# Estimates from a network trained on simulations for materials that may not exist (not simulated directly)

Task: estimate the ML-r²SCAN result for Ru₅Zn₆ (space group Immm).
Answer: highest plasma frequency 5.06 eV